1. glassy Se-Sb-Ge-As (17 at.% Sb, 17 at.% Ge and 6 at.% As, balance Se): ML-DFT-HSE06 (remark: a learned potential made the glass) predicted gap without tail states 2.14 eV
2. amorphous Sr45Si42Sc13 oxynitride with 32% N: ML-DFT-HSE06 (remark: a learned potential made the glass) predicted gap with tail states 3.70 eV
3. glassy S-Se-Sb-As (31 at.% Se, 12 at.% Sb and 8 at.% As, balance S): ML-r2SCAN+D3 (remark: a learned potential made the glass) predicted gap without tail states 1.53 eV
4. glassy scandium silicon lanthanum oxide (Si/(Sc+Si+La) = 0.34, La/(Sc+Si+La) = 0.14): ML-DFT-HSE06 (remark: a learned potential made the glass) predicted gap with tail states 5.53 eV
5. glassy aluminum silicon yttrium oxide (Si/(Al+Si+Y) = 0.22, Y/(Al+Si+Y) = 0.15): ML-DFT-r2SCAN (remark: a learned potential made the glass) predicted gap with tail states 4.40 eV
6. glassy TaYSiON (13.3 at.% Ta, 12.2 at.% Y, 10.4 at.% Si, 47.4 at.% O and 16.7 at.% N): ML-DFT-r2SCAN (remark: a learned potential made the glass) predicted gap with tail states 2.98 eV
7. glassy yttrium silicon scandium oxide (Si/(Y+Si+Sc) = 0.37, Sc/(Y+Si+Sc) = 0.21): ML-DFT-HSE06 (remark: a learned potential made the glass) predicted gap with tail states 5.58 eV
8. glassy silicon yttrium magnesium oxide (Y/(Si+Y+Mg) = 0.41, Mg/(Si+Y+Mg) = 0.14): ML-DFT-r2SCAN (remark: a learned potential made the glass) predicted gap with tail states 4.57 eV
9. glassy S-Se-Si (17 at.% Se and 5 at.% Si, balance S): ML-r2SCAN+D3 (remark: a learned potential made the glass) predicted gap without tail states 2.35 eV
10. glassy AlSiON (20.8 at.% Al, 17 at.% Si, 55.9 at.% O and 6.2 at.% N): ML-DFT-HSE06 (remark: a learned potential made the glass) predicted gap with tail states 4.79 eV
11. glassy MgSiON (25 at.% Mg, 19.6 at.% Si, 37.7 at.% O and 17.7 at.% N): ML-DFT-r2SCAN (remark: a learned potential made the glass) predicted gap with tail states 3.13 eV
12. glassy silicon lanthanum titanium oxide (La/(Si+La+Ti) = 0.24, Ti/(Si+La+Ti) = 0.06): ML-DFT-r2SCAN (remark: a learned potential made the glass) predicted gap with tail states 3.78 eV
13. glassy S-Ge-Sb-Si (18 at.% Ge, 11 at.% Sb and 10 at.% Si, balance S): ML-DFT-HSE06 (remark: a learned potential made the glass) predicted gap without tail states 2.75 eV
14. amorphous Ge32Si16As6Se46: ML-DFT-HSE06 (remark: a learned potential made the glass) predicted gap without tail states 1.92 eV
15. glassy aluminum magnesium silicon oxide (Mg/(Al+Mg+Si) = 0.43, Si/(Al+Mg+Si) = 0.05): ML-DFT-r2SCAN (remark: a learned potential made the glass) predicted gap with tail states 3.77 eV
16. glassy GeS3: ML-r2SCAN+D3 (remark: a learned potential made the glass) predicted gap without tail states 2.45 eV
17. glassy Te-Ge-Se-Sb (12 at.% Ge, 10 at.% Se and 8 at.% Sb, balance Te): ML-r2SCAN+D3 (remark: a learned potential made the glass) predicted gap without tail states 0.97 eV
18. glassy SiAlYON (21.2 at.% Si, 13 at.% Al, 5.1 at.% Y, 43.1 at.% O and 17.6 at.% N): ML-DFT-HSE06 (remark: a learned potential made the glass) predicted gap with tail states 4.54 eV
19. amorphous Mg55Al25S20 oxide: ML-DFT-HSE06 (remark: a learned potential made the glass) predicted gap with tail states 5.15 eV
20. glassy MgSiTaON (30.2 at.% Mg, 11.4 at.% Si, 2.2 at.% Ta, 51.7 at.% O and 4.5 at.% N): ML-DFT-r2SCAN (remark: a learned potential made the glass) predicted gap with tail states 3.52 eV
21. glassy gallium silicon oxide (Si/(Ga+Si) = 0.32): ML-DFT-HSE06 (remark: a learned potential made the glass) predicted gap with tail states 4.61 eV
22. glassy Si-Te-Se (46 at.% Te and 4 at.% Se, balance Si): ML-DFT-HSE06 (remark: a learned potential made the glass) predicted gap without tail states 1.78 eV
23. amorphous Si79Ta15Y6 oxide: ML-DFT-HSE06 (remark: a learned potential made the glass) predicted gap with tail states 5.40 eV
24. glassy SiAlYON (28.5 at.% Si, 3.2 at.% Al, 3.5 at.% Y, 60.3 at.% O and 4.5 at.% N): ML-DFT-HSE06 (remark: a learned potential made the glass) predicted gap with tail states 5.24 eV